# Estimates from a network trained on simulations for real and hypothetical materials (not first-principles results)

Formula & Space group & System & Method & Remark & Result \\
\hline
monoclinic La$_{4}$Si$_{2}$O$_{7}$Te$_{3}$ & C2/m, No. 12 & - & ML-r2SCAN & - & bulk modulus B$_{0}$ 75 GPa \\
orthorhombic Lu$_{5}$FeSb$_{2}$ & Pnma, No. 62 & - & ML-r2SCAN & - & plasma frequency ω$_{p}$ 1.57 eV \\
GeSiAs2 & R-3 & at 300 K & ML-r2SCAN+rVV10 & - & monoisotopic lattice thermal conductivity 15.0 W/(m K) \\
trigonal La$_{14}$Co$_{3}$Cu$_{6}$ & P3m1, No. 156 & - & ML-r2SCAN & - & plasma frequency ω$_{p}$ 1.67 eV \\
tetragonal LaRh$_{2}$Ge$_{2}$ & I4/mmm, No. 139 & (Rh_Ge + Ge_Rh) defect complex, charge: 0 & ML-r2SCAN & - & total energy change on exchanging the positions of two nearby atoms 2.58 eV \\
Fm$\bar{3}$m palladium (100) on top of Fm$\bar{3}$m potassium telluride (111) & - & - & ML-r2SCAN+rVV10 with HSE06 band edges & this method failed a lab check & electron injection barrier 0.29 eV \\
orthorhombic BaMnS$_{2}$ & Cmcm, No. 63 & (170) face, from the bulk band edges & ML-HSE06 & - & VBM depth below vacuum 4.98 eV \\
monoclinic Bi$_{12}$Cu$_{6}$O$_{25}$ & C2, No. 5 & - & ML-r2SCAN & - & bulk modulus B$_{0}$ 80 GPa \\
Ba₂NdCu₃O₆ & P4/mmm & - & ML-r2SCAN+U & - & G 48.3 GPa \\
Ba$_{0.6}$Zr$_{0.4}$O$_{1.02}$N$_{0.25}$–silicon interface & - & - & ML-r2SCAN with hybrid band edges & a learned potential made the glass; this method failed a lab check & electron barrier from Si into Ba$_{0.6}$Zr$_{0.4}$O$_{1.02}$N$_{0.25}$ 1.02 eV \\
BaAgPoF & P4/nmm & - & ML-HSE06 & - & optical permittivity ε$_{opt}$ 6.39 \\
alpha-Al & - & dilute limit of V doping & ML-r2SCAN & - & dissolution energy from the elemental solute -0.74 eV \\
silica covered by crystalline TaTi & - & - & ML-r2SCAN & a learned potential made the glass & ideal work of separation with unrelaxed surfaces 3.16 J m⁻² \\
hexagonal InO(OH) & P6$_{3}$mc, No. 186 & - & ML-HSE06 & - & predicted bandgap energy 3.74 eV \\
triclinic Ag$_{10}$Si$_{4}$O$_{13}$ & P$\bar{1}$, No. 2 & H interstitial defect (H$_{\mathrm{i}}$) & ML-r2SCAN with HSE06 band edges & further charges may be stable & (+1/0) CTL above the VBM 1.60 eV \\
InAs0.75Sb0.25/AlAs0.5Sb0.5 on GaSb(001) & - & - & ML-HSE06 + spin-orbit coupling & this method failed a lab check & hole barrier from InAs$_{0.75}$Sb$_{0.25}$ into AlAs$_{0.5}$Sb$_{0.5}$ 0.26 eV \\